Surrogate-model predictions for materials that may not exist (not first-principles results).

Calculations on amorphous Ta87Nb13 oxide with ML-r2SCAN+rVV10 (remark: a learned potential made the glass) yield an E_form of -3.01 eV/atom. Calculations on Na₂AuBi (Cmcm) (at 300 K) with ML-r2SCAN+rVV10 yield a phonon thermal conductivity of the isotopically pure crystal of 0.86 W/(m K).